All results below come from a machine-learned surrogate that estimates what the named method would give; none is a calculation or measurement. Some random noise has been added.

System: one Nb atom in an interstitial position and one La atom in place of a host Al atom on neighbouring sites in Al2O3 (C2/m); functional: ML-HSE06; pair dissociation energy (energy needed to split the neutral pair into isolated neutral defects): 1.2 eV.
For the segregation energy (negative when the best interface site is more stable than a site inside the semiconductor) of interstitial Mo at the boundary between Si(001) and a film of Er2Pt (remark: an idealized interface), ML-r2SCAN yields -2.2 eV.
For a complex of an extra Zn atom on the monolayer and Ge substituting for W at nearest-neighbour separation in monolayer WSe2, ML-HSE06 gives the pair dissociation energy (energy needed to split the neutral pair into isolated neutral defects) as 2.82 eV.
If ML-HSE06 is used for a complex of O at a site normally held by P and an interstitial W atom at nearest-neighbour separation in InP (F-43m), the resulting binding energy (neutral pair relative to its separate neutral parts, positive if bound) is 1.3 eV.
Using ML-r2SCAN, we find that the dopant segregation energy (best interface site relative to the semiconductor interior, negative if the interface is preferred) for interstitial O at the boundary between Ge(001) and a film of SrSi (remark: an idealized interface) is -2.8 eV.
The ML-r2SCAN result for the segregation energy (negative when the best interface site is more stable than a site inside the semiconductor) of an interstitial Na atom at the Si(111) face beneath a layer of Zn (remark: an idealized interface) is about -1.4 eV.
Density functional theory with ML-r2SCAN puts the interface segregation energy (referenced to the dopant inside the semiconductor, negative if the best interface site attracts it) for the Al/Si(111) interface with Te occupying one Si site (remark: an idealized interface) at about -1.7 eV.
In this work, the work of adhesion (energy per area to part the interface into relaxed surfaces, leaving the impurity where the energy is lower) for ζ-Fe2N-type V2C(111) coated with Cu(001), with 5.6 P atoms per square nanometre at the boundary (remark: this method has passed no lab check, and failed one on pairs that react) at the ML-r2SCAN+rVV10 level is 2.6 J/m2.
For the In(101)/anti-anatase-type Mo2N(100) interface with Mn at an areal density of 6.0 nm^-2 (remark: not checked against measurements), ML-r2SCAN gives the film-substrate work of separation (including relaxation, with the impurity remaining on the surface where it is more stable) as 2.3 J/m².
Based on ML-r2SCAN, the solute segregation energy (energy with the dopant at its preferred interface site less that with it in the semiconductor) for a single vanadium interstitial at the junction of VPt2 and Si(110) (remark: an idealized interface) is estimated at -1.8 eV.
This section concerns one N atom in an interstitial position at the junction of Ba and SiGe(110) (remark: an idealized interface), whose segregation energy per atom (most stable interface position minus a position inside the semiconductor) in ML-r2SCAN is -2.57 eV.
For the Nb adatom and an added Sc atom on top of the layer in adjacent positions in the monolayer MoS2 lattice, ML-HSE06 gives the binding energy (drop in energy from two distant neutral defects to one neutral pair) as 3.01 eV.
Within ML-r2SCAN, the interface segregation energy (referenced to the dopant inside the semiconductor, negative if the best interface site attracts it) for a single O interstitial at the plane of contact between amorphous Hf2La2O7 and Si(001) (remark: an idealized interface; a learned potential made the glass) comes to -1.1 eV.
Using ML-r2SCAN, we find that the relaxed separation work for the Ag(111)/rutile-type OsO2(101) interface after the addition of a sheet density of 5.1e14 N atoms per cm² (remark: not checked against measurements) is 0.46 J/m2.
The ML-r2SCAN number for the relaxed separation work (lower of the values for leaving the impurity on the film or on the substrate) of Pd(001) on C-ended tungsten carbide-type WC(0001) with Ti at a dose of 1.3e15 cm^-2 trapped beneath the film (remark: not checked against measurements) is 5.5 J/m².
